{"compound": "amorphous Sb15Si15Te55Se15", "method": "ML-r²SCAN+D3", "remark": "a learned potential made the glass", "estimated gap without tail states [eV]": 1.2}
{"compound": "amorphous Ge₃₀Sb₄Te₅₀S₁₆", "method": "ML-r2SCAN meta-GGA", "remark": "a learned potential made the glass", "static dielectric constant ε0": 22}
{"compound": "Zn0.4375Cd0.5625Se/In0.875Ga0.125As0.1875P0.8125 on InP(001)", "method": "ML-HSE06 + spin-orbit coupling", "remark": "this method failed a lab check", "conduction band offset of In₀.₈₇₅Ga₀.₁₂₅As₀.₁₈₇₅P₀.₈₁₂₅ with respect to Zn₀.₄₃₇₅Cd₀.₅₆₂₅Se [eV]": 0.0}
{"compound": "c-BN(001) covered by VSn₂", "method": "ML-r²SCAN with HSE06 band edges", "remark": "this method failed a lab check", "ΦBn [eV]": 2.9}
{"compound": "V₅As₃ (0001) surface", "space_group": "P6₃/mcm, no. 193", "method": "ML-r2SCAN meta-GGA", "surface energy per unit area [J m⁻²]": 1.2}
{"compound": "amorphous Sn72N28 oxide", "method": "ML-r²SCAN+rVV10", "remark": "a learned potential made the glass", "mass density ρm [g/cm³]": 5.8}
{"compound": "AuGe4Te5", "space_group": "I4/m", "method": "ML-r²SCAN+rVV10", "estimated band gap [eV]": 0.0}
{"compound": "Rh₇Ru₈FeY₈O₄₈", "space_group": "R3m, no. 160", "method": "ML-r²SCAN+U", "remark": "without LO-TO splitting", "ω_max(Γ) [cm^-1]": 761}